Rough figures, taken from calculations and perturbed at random.

The approximate HSE06 hybrid DFT data give the transition level below conduction band (0/-1) for O on F's site next to a vacancy of F in CaF2 (Fm-3m) as about 0.9 eV.
The transition level below conduction band (+1/0) for Cl on S's site next to W on Mo's site in 2H-MoS2 (P63/mmc), according to approximate HSE06 hybrid DFT, is about 0.38 eV.
The approximate HSE06 hybrid DFT result for the transition level below conduction band (-1/-3) of a defect pair of a carbon dopant on an oxygen site and the fluorine interstitial in monoclinic ZrO₂ (P2₁/c) (remark: C_O–F_i(-1) can rearrange into a lower defect; the host may rearrange around C_O–F_i(-1); C_O–F_i can rearrange into a lower defect) is about 1.27 eV.
Property: transition level below conduction band (-1/-3); system: a defect pair of a nitrogen dopant on an oxygen site and an oxygen vacancy defect in sapphire (Al₂O₃) (remark: at or just beyond a band edge in HSE06); approximate PBE0 value: about 0.29 eV.
For the transition level below conduction band (+1/0) for a vacancy of Si next to interstitial H in 3C-SiC (F-43m) (remark: v_Si–H_i(+1) can rearrange into a lower defect; v_Si–H_i can rearrange into a lower defect), the approximate HSE06 hybrid DFT value is about 2.08 eV.
The short answer is that the approximate HSE06 hybrid DFT transition level below conduction band (+2/+1) for a defect pair of a scandium dopant on a hafnium site and an oxygen vacancy defect in m-HfO₂ is about 5.12 eV.
For interstitial H next to interstitial H in beta-Si3N4 (P63/m), the transition level below conduction band (+2/0) at the approximate HSE06 hybrid DFT level of theory is about 3.90 eV.
Applied to an indium dopant on a zirconium site in monoclinic ZrO₂ (remark: the host may rearrange around In_Zr(+1)), approximate HSE06 hybrid DFT gives the transition level below conduction band (+1/0) as about 4.85 eV.
Approximate HSE06 hybrid DFT transition level below conduction band (+2/+1) for Cl on O's site next to N on O's site in beta-Ga2O3 (C2/m): about 2.90 eV.
